melt-quenched amorphous 25.6La₂O₃–24.8Bi₂O₃–49.6TiO₂ (mol%)
functional: ML-r2SCAN with HSE06's shift
remark: a learned potential made the glass; this method failed a lab check
estimated Tauc gap: 3.73 eV

melt-quenched amorphous Ge₃₆As₉Te₅₅
functional: ML-r2SCAN with HSE06's shift
remark: a learned potential made the glass; this method failed a lab check
estimated Tauc gap: 0.47 eV

melt-quenched amorphous 83.2Al₂O₃–13.1HfO₂–3.7Y₂O₃ (mol%)
functional: ML-r2SCAN with HSE06's shift
remark: a learned potential made the glass; this method failed a lab check
estimated Tauc gap: 5.89 eV

melt-quenched amorphous 61.3Ta₂O₅–38.7BaO (mol%)
functional: ML-r2SCAN with HSE06's shift
remark: a learned potential made the glass; this method failed a lab check
estimated Tauc gap: 4.83 eV

amorphous Hf81Bi10Zr9 oxide
functional: ML-r2SCAN with HSE06's shift
remark: a learned potential made the glass; this method failed a lab check
estimated Tauc gap: 4.61 eV

melt-quenched amorphous As₃₈Ge₂₅S₃₇
functional: ML-r2SCAN with HSE06's shift
remark: a learned potential made the glass; this method failed a lab check
estimated Tauc gap: 1.27 eV

melt-quenched amorphous 43.9Al₂O₃–56.1SrO (mol%)
functional: ML-r2SCAN with HSE06's shift
remark: a learned potential made the glass; this method failed a lab check
estimated Tauc gap: 5.10 eV

amorphous W73Ge18Al9 oxide
functional: ML-r2SCAN with HSE06's shift
remark: a learned potential made the glass; this method failed a lab check
estimated Tauc gap: 4.14 eV

amorphous B86Ge9La5 oxide
functional: ML-r2SCAN with HSE06's shift
remark: a learned potential made the glass; this method failed a lab check
estimated Tauc gap: 6.66 eV

melt-quenched amorphous 66.7GeO₂–22.2WO₃–11.1Al₂O₃ (mol%)
functional: ML-r2SCAN with HSE06's shift
remark: a learned potential made the glass; this method failed a lab check
estimated Tauc gap: 4.56 eV

melt-quenched amorphous 35.1Al₂O₃–47.3HfO₂–17.6La₂O₃ (mol%)
functional: ML-r2SCAN with HSE06's shift
remark: a learned potential made the glass; this method failed a lab check
estimated Tauc gap: 5.82 eV

amorphous Nb84Pt16 oxide
functional: ML-r2SCAN with HSE06's shift
remark: a learned potential made the glass; this method failed a lab check
estimated Tauc gap: 3.91 eV

melt-quenched amorphous 77ZrO₂–14SiO₂–9HfO₂ (mol%)
functional: ML-r2SCAN with HSE06's shift
remark: a learned potential made the glass; this method failed a lab check
estimated Tauc gap: 5.21 eV

melt-quenched amorphous Ag₅₅Se₃₇S₈
functional: ML-r2SCAN with HSE06's shift
remark: a learned potential made the glass; this method failed a lab check
estimated Tauc gap: 1.05 eV

melt-quenched amorphous Hf₀.₅Zr₀.₄₁La₀.₀₉O₀.₇₈₂N₀.₇₈₂
functional: ML-r2SCAN with HSE06's shift
remark: a learned potential made the glass; this method failed a lab check
estimated Tauc gap: 3.09 eV

melt-quenched amorphous 72Bi₂O₃–17Nb₂O₅–8Ga₂O₃–3Al₂O₃ (mol%)
functional: ML-r2SCAN with HSE06's shift
remark: a learned potential made the glass; this method failed a lab check
estimated Tauc gap: 3.39 eV

melt-quenched amorphous As₁₁Se₇₁Ag₁₈
functional: ML-r2SCAN with HSE06's shift
remark: a learned potential made the glass; this method failed a lab check
estimated Tauc gap: 0.83 eV

melt-quenched amorphous 45.3HfO₂–38.4GeO₂–16.3Nb₂O₅ (mol%)
functional: ML-r2SCAN with HSE06's shift
remark: a learned potential made the glass; this method failed a lab check
estimated Tauc gap: 4.53 eV

melt-quenched amorphous 74SiO₂–26ZnO (mol%)
functional: ML-r2SCAN with HSE06's shift
remark: a learned potential made the glass; this method failed a lab check
estimated Tauc gap: 4.90 eV

melt-quenched amorphous Si₅₁Te₂₈Se₂₁
functional: ML-r2SCAN with HSE06's shift
remark: a learned potential made the glass; this method failed a lab check
estimated Tauc gap: 1.44 eV

melt-quenched amorphous 30.4La₂O₃–45.9ZrO₂–18.9PbO–4.7In₂O₃ (mol%)
functional: ML-r2SCAN with HSE06's shift
remark: a learned potential made the glass; this method failed a lab check
estimated Tauc gap: 3.77 eV

amorphous Nb80La20 oxide
functional: ML-r2SCAN with HSE06's shift
remark: a learned potential made the glass; this method failed a lab check
estimated Tauc gap: 4.29 eV

melt-quenched amorphous Sb₁₂Te₃₂Se₅₆
functional: ML-r2SCAN with HSE06's shift
remark: a learned potential made the glass; this method failed a lab check
estimated Tauc gap: 0.85 eV

melt-quenched amorphous 63.9SiO₂–25.8GeO₂–7.2HfO₂–3.1Al₂O₃ (mol%)
functional: ML-r2SCAN with HSE06's shift
remark: a learned potential made the glass; this method failed a lab check
estimated Tauc gap: 5.88 eV

melt-quenched amorphous Al₀.₈₆Zr₀.₁₄O₁.₃₈₉N₀.₁₂₁
functional: ML-r2SCAN with HSE06's shift
remark: a learned potential made the glass; this method failed a lab check
estimated Tauc gap: 4.98 eV

amorphous Ta60Si24Te16 oxide
functional: ML-r2SCAN with HSE06's shift
remark: a learned potential made the glass; this method failed a lab check
estimated Tauc gap: 4.52 eV

amorphous Cu66Si34 oxide
functional: ML-r2SCAN with HSE06's shift
remark: a learned potential made the glass; this method failed a lab check
estimated Tauc gap: 3.82 eV

amorphous B73Si15Li12 oxide
functional: ML-r2SCAN with HSE06's shift
remark: a learned potential made the glass; this method failed a lab check
estimated Tauc gap: 7.76 eV

amorphous Si53Zr47 oxynitride with 40% N
functional: ML-r2SCAN with HSE06's shift
remark: a learned potential made the glass; this method failed a lab check
estimated Tauc gap: 3.71 eV

melt-quenched amorphous 37Ta₂O₅–31.5TiO₂–31.5HfO₂ (mol%)
functional: ML-r2SCAN with HSE06's shift
remark: a learned potential made the glass; this method failed a lab check
estimated Tauc gap: 4.41 eV

amorphous W53Lu26Fe21 oxide
functional: ML-r2SCAN with HSE06's shift
remark: a learned potential made the glass; this method failed a lab check
estimated Tauc gap: 4.15 eV

melt-quenched amorphous Si₃₃Ge₂₄Te₄₃
functional: ML-r2SCAN with HSE06's shift
remark: a learned potential made the glass; this method failed a lab check
estimated Tauc gap: 0.74 eV